Machine-learning estimates, not calculations

estimated HSE06 run on monoclinic HfO2, W_Hf-Mn_i complex finished: binding energy, neutral complex from neutral partners = 0.54 eV
ML-hybrid DFT (HSE06) run on monoclinic zirconium oxide (space group P21/c, monoclinic), vanadium at an interstitial site paired with Mg incorporated on the Zr sublattice finished: binding energy Eb (positive if bound) for (Mg(Zr)–vanadium(i))^{+3} from Mg(Zr)^{0} + vanadium(i)^{+3} = 0.9 eV
surrogate HSE06 run on wurtzite GaN, In_Ga substitution next to a titanium atom occupying a gallium site finished: complex binding energy for total charge +1 = 0.07 eV
ML-HSE06 run on theta-Al2O3, Cu at an interstitial site immediately neighbouring Ga at a site normally held by Al (remark: shallow levels aren't counted) finished: thermodynamic charge transition level (+1/-1) from the valence band = 5.72 eV
estimated HSE06 run on wurtzite AlN, I_N substitutional defect in the first coordination shell of Ga at a site normally held by Al finished: defect-pair binding energy for Ga_Al(0) + I_N(+2) → Ga_Al–I_N(+2) = 0.16 eV
ML-HSE06 run on 3C-SiC, complex of B substituting for Si and an extra, interstitial O atom finished: binding energy (positive if they attract) (between neutral defects) = 1.52 eV
ML-predicted HSE06 run on zinc-blende AlAs, nearest-neighbor pair of a manganese atom occupying an aluminum site and a gallium atom occupying an aluminum site finished: pair binding energy at total charge +1 = 0.03 eV
ML-r2SCAN run on InP, +2 state of the Ni interstitial, zinc-blende finished: rate-limiting migration barrier = 0.84 eV
ML-estimated r2SCAN run on YF3 (space group Pnma), Cd on interstitial sites with charge 0, orthorhombic finished: migration enthalpy = 0.61 eV
surrogate HSE06 run on wurtzite ZnO, Mg on Zn's site next to N on O's site finished: stabilization energy of the pair in Mg_Zn(0) + N_O(+3) → Mg_Zn–N_O(+3) = -0.12 eV
ML-estimated HSE06 run on β-Ga2O3, extra O atom between lattice sites in the first coordination shell of P substituting for Ga finished: binding energy when E_F lies at the host's own trapped hole's level = -0.93 eV
ML-predicted HSE06 run on silicon, Ga_Si substitutional defect with one K atom in place of a host Si atom as its nearest neighbour finished: binding energy (positive if they attract) (Ga_Si(-1) + K_Si(+1) → Ga_Si–K_Si(0)) = 1.26 eV